Co13Sn2 (P-1) by ML-r²SCAN -> shear modulus 66 GPa
amorphous Si<sub>0.53</sub>H<sub>0.47</sub> (ρ = 2.288 g/cm³) by ML-r²SCAN+rVV10 (remark: a learned potential made the glass) -> formation energy 0.25 eV per atom
Ca3In5 (Cmcm), (010) surface by ML-r²SCAN -> E<sub>surf</sub> 0.65 J m-2
amorphous As<sub>45</sub>S<sub>33</sub>Ge<sub>11</sub>Se<sub>11</sub> by an ML model of a learned potential -> density 3.59 g/cm3
amorphous Ge27As16S42Se15 by ML-r²SCAN+rVV10 (remark: a learned potential made the glass) -> density 3.46 g/cm3
amorphous In<sub>38</sub>Ge<sub>35</sub>Se<sub>27</sub> by ML-r²SCAN (remark: a learned potential made the glass) -> low-frequency dielectric constant 27.5
Na<sub>14</sub>Mg<sub>2</sub>O<sub>9</sub> (P-3, #147), Fe<sub>Mg</sub>, Δμ at the growth limit of lowest defect ΔH<sub>f</sub> by ML-r²SCAN with HSE06 band edges (remark: further charges may be stable) -> E<sub>form</sub> (E<sub>F</sub> at midgap) -0.56 eV
CaLi2Ag2 (Cmmm), (010) surface by ML-RPBE -> RPBE adsorption energy of Cl -2.50 eV